Estimated by a model fitted to DFT

At the ML-estimated HSE06 hybrid DFT level, a vacancy–Mn defect pair (VO–MnGa) in IGZO [P2/m] (alloy with ordered site occupancy) (remark: shallow levels aren't counted) shows a (3+/2+) CTL above the VBM of 0.35 eV. At the estimated HSE06 hybrid DFT level, a Re–Mg defect pair (ReLa–MgLa) in hexagonal lanthana [P-3m1] (remark: shallow levels aren't counted) shows a (+/0) CTL above the VBM of 3.34 eV. At the surrogate HSE06 hybrid DFT level, a Cl–Al defect pair (Cl_i–Al_Ge) in hexagonal germania (remark: shallow levels aren't counted) shows a (2+/+) CTL above the VBM of 0.01 eV. According to surrogate HSE06 hybrid DFT, a Li–Zr defect pair (Li_i–Zr_Al) in sapphire (aluminum oxide) (remark: shallow levels aren't counted) has a (+/0) CTL above the VBM of 6.36 eV. According to estimated HSE06 hybrid DFT, a Na–Te defect pair (Na_i–Te_Si) in c-silicon (remark: shallow levels aren't counted) has a (2+/+) CTL above the VBM of 0.36 eV. At the ML-predicted HSE06 hybrid DFT level, a Si–vacancy defect pair (Si_i–V_C) in 4H-silicon carbide (remark: shallow levels aren't counted) shows a (2+/+) CTL above the VBM of 1.15 eV. According to ML-predicted HSE06 hybrid DFT, a F–Nb defect pair (F_i–Nb_Zn) in wurtzite zinc oxide [P63mc] (remark: shallow levels aren't counted) has a (+/0) CTL above the VBM of 2.42 eV. According to surrogate HSE06 hybrid DFT, a Co–N defect pair (Co_i–N_O) in rutile (titanium dioxide) (remark: shallow levels aren't counted) has a (8+/7+) CTL above the VBM of 0.79 eV. According to ML-predicted HSE06 hybrid DFT, a H–Sc defect pair (H_i–Sc_Zn) in sphalerite zinc selenide (remark: shallow levels aren't counted) has a (2+/0) CTL above the VBM of 1.15 eV. According to ML-predicted HSE06 hybrid DFT, B on C's site next to a vacancy of C in C [Fd-3m] (remark: shallow levels aren't counted) has a (+/0) CTL above the VBM of 0.94 eV. According to ML-estimated HSE06 hybrid DFT, a H–Mo defect pair (H_i–Mo_Hf) in monoclinic hafnia [P21/c] (remark: shallow levels aren't counted) has a (-/2-) CTL above the VBM of 4.82 eV. According to estimated HSE06 hybrid DFT, a Re–N defect pair (ReCe–NO) in ceria (cerium dioxide) (remark: shallow levels aren't counted) has a (5+/2+) CTL above the VBM of 1.21 eV.